Surrogate-model predictions

With surrogate DFT-HSE06, we obtain for Sc on the Y site next to Na at an interstitial site in cubic Y₂O₃ a binding energy E_b (Sc_Y⁰ + Naᵢ⁺¹ -> (Sc_Y–Naᵢ)⁺¹, positive means attraction) of 0.27 eV.

Calculations on N on S's site next to interstitial C in 2H-MoS2 (P63/mmc) with ML-DFT-HSE06 yield a binding energy E_b (N_S⁻¹ + Cᵢ⁰ -> (N_S–Cᵢ)⁻¹, positive means attraction) of 1.6 eV.